Compound  Space group  Case  Functional  Remark  Result
NaNdMo2O8(110) slab  I-4, no. 82  from the bulk band edges  ML-r2SCAN  4f levels left out  ionisation energy 8.0 eV
La6CoIrAu2  P21/c, no. 14  -  ML-HSE06  -  predicted energy band gap 0.0 eV
CuZn(110) in contact with BaO(110)  -  -  ML-r2SCAN+rVV10  this method failed a lab check  work of separation (WoS) 1.1 J/m^2
SiO2/Cu3Ga interface  -  -  ML-r2SCAN  a learned potential made the glass  work per unit area to separate the interface without relaxation 0.2 J/m^2
amorphous Hf72Zr16Si12 oxide  -  -  ML-r2SCAN with HSE06's shift  a learned potential made the glass; this method failed a lab check  predicted Tauc band gap 5.4 eV
GaTi4La5  P4/mmm  -  ML-r2SCAN  -  predicted energy band gap 0.0 eV
amorphous Zn95Co5 oxide  -  -  ML-r2SCAN+rVV10  a learned potential made the glass  energy of formation -1.5 eV/atom
Lu3HfRh2W6(210) slab  P4332, no. 212  -  ML-r2SCAN  -  surface formation energy 2.5 J/m^2
HfSiO4/Fe3Ta interface  -  -  ML-r2SCAN  a learned potential made the glass  work per unit area to separate the interface without relaxation 1.9 J/m^2
LaScO3/LaAlxLu1−xO3 (x = 0.25), pseudomorphic on K0.5Na0.5Nb0.5Sb0.5O3(001)  -  -  an ML model of a dielectric-dependent hybrid with spin–orbit coupling  this method failed a lab check  VBM of LaScO3 relative to LaAl0.25Lu0.75O3 -0.5 eV
Al4Ge9SiO26  P-1, no. 2  -  ML-r2SCAN, quasi-harmonic to first order  -  mean linear thermal expansion coefficient at room temperature from r2SCAN 4 ppm/K
ScV4Ru5  P4/mmm  -  ML-r2SCAN  -  plasma frequency 3.8 eV
NaNiPS4  I4/mcm, no. 140  -  ML-r2SCAN+rVV10  -  effective mass of holes 2.9 m_0
α-Al(111)/cubic antiperovskite Ca3PN(100) contact, lattice match 3  -  -  ML-r2SCAN+rVV10 with HSE06 band edges  this method failed a lab check  n-SBH 1.0 eV
InSnF3  R3c, no. 161  -  ML-DD-RSH-CAM with spin-orbit coupling  -  predicted energy band gap 4.5 eV
CdxMg1−xTe (x = 0.9375)/MgTe, pseudomorphic on ZnTe(001)  -  -  ML-HSE06 with spin–orbit coupling  this method failed a lab check  VBM of Cd0.9375Mg0.0625Te relative to MgTe 0.7 eV
InAlP2(110)/Y2C interface  -  -  ML-r2SCAN with HSE06 band edges  this method failed a lab check  n-SBH 0.8 eV
MnTiGeO5  Pnma  -  ML-HSE06 with spin-orbit coupling where it matters, averaged at 300 K, over all directions  -  avg. m_h* at the HSE06 level 8 m_0
Y2O2(O2)  C2/m, no. 12  F_O  ML-HSE06  further charges may be stable  (+/0) defect level above the top of the valence band 1.8 eV
Ir(111) on Sr2TiO4(001) (K2NiF4 structure)  -  -  ML-r2SCAN+rVV10  this method failed a lab check  work of separation (WoS) 1.0 J/m^2
Mo on 3C-SiC(110)  -  -  ML-r2SCAN with HSE06 band edges  this method failed a lab check  n-SBH 0.5 eV
In(101) contact to 1L PtTe2  -  -  ML-r2SCAN+rVV10  -  energy per unit area to separate the interface into unrelaxed slabs 0.6 J/m^2
Zr3MnZn8  R3m, no. 160  neutral Vac_Zn, Zn-rich growth conditions  ML-r2SCAN  -  formation enthalpy 1.4 eV
Al  I-43m, no. 217  dilute-limit Ir incorporation  ML-r2SCAN  -  impurity solution energy relative to its pure element -2.2 eV